Surrogate-model predictions

With ML-r²SCAN+rVV10, we obtain for P4_2/mnm SnO2(110) covered by P4/nmm Ta2Se(001) (remark: this method failed a lab check: work of separation) a work of separation of 0.64 J/m^2.

With ML-r²SCAN+rVV10, we obtain for CuAu(101) on LiTaO3(10−10) (lithium niobate type) (remark: this method failed a lab check: a work of adhesion's change between two substrates) a work of separation of 0.79 J/m^2.